These calculated values have been blurred a little, so none is exact

approximate HSE06 predicts that a nearest-neighbor C_O–Sr_Hf pair in ferroelectric orthorhombic HfO₂ has a binding energy Eb (C_O⁺¹ + Sr_Hf⁻² ⇌ (C_O-Sr_Hf)⁻¹, > 0 is attractive) of 0.78 eV.

approximate HSE06 gives O on P's site next to Se on P's site in zinc-blende InP (F-43m) a binding energy Eb (O_P⁺¹ + Se_P⁺¹ ⇌ (O_P-Se_P)⁺², > 0 is attractive) of -0.43 eV.